Machine-learning estimates

With ML-r²SCAN, we obtain for K2GeO2Te [#63] a predicted Eg^dir of 2.38 eV.